Values estimated by a neural network for materials that may not exist:

| compound | space group | method | remark | result |
|---|---|---|---|---|
| AgMg(110) on TaN(10−10) (tungsten carbide structure) | - | ML-r2SCAN+rVV10 | this method failed a lab check | ideal work of separation (W_sep) 1.6 J m-2 |
| LaHf2MgScTi | I4mm | ML-r2SCAN | - | estimated energy gap 0.0 eV |
| amorphous Sb27Ge16Se57 | - | ML-r2SCAN | a learned potential made the glass | static relative permittivity ε_r 20 |
| Zn₀.₉₃₇₅Mg₀.₀₆₂₅S₀.₆₈₇₅Te₀.₃₁₂₅/Si heterostructure, strained to Si (001) | - | ML-HSE06+SOC | this method failed a lab check | VBO (Zn₀.₉₃₇₅Mg₀.₀₆₂₅S₀.₆₈₇₅Te₀.₃₁₂₅ − Si) -0.1 eV |
| Pt₁₅FeSe₁₆ | Fmm2 | ML-r2SCAN | - | bulk elastic modulus 106 GPa |
| Pb(001) on TiSi-ended Ti5Si3(10−11) (Mn5Si3 structure) | - | ML-r2SCAN+rVV10 | this method failed a lab check | ideal work of separation (W_sep) 1.6 J m-2 |
| Gd3Si5 on ZnO(10-10) | - | ML-r2SCAN | - | specific interface energy γ_i -2.3 J m-2 |
| W₇InTa₃₂Se₁₈S₄ | I4/mmm | ML-LDA | - | modulus of rigidity (G) 50 GPa |